## Ba2SnGeO6 [Pmna, No. 53]
ML-r2SCAN meta-GGA results
static dielectric constant: 18.4

## W3Al2Ge4 [C2/m], Ge migration by the interstitial mechanism, path: the easiest
ML-r²SCAN on a learned potential's paths results
migration barrier: 0.55 eV

## Fe3Pd [Pmmm, No. 47], (001) facet
ML-r2SCAN meta-GGA results
surface energy: 1.93 J/m²

## Mg2Zn2Te3Se [C2, No. 5]
ML-r²SCAN and r²SCAN+rVV10 results
static dielectric constant: 8.6